- Pt (Fm3̄m), Si in dilute solid solution: ML-DFT-r2SCAN heat of solution from its element -1.40 eV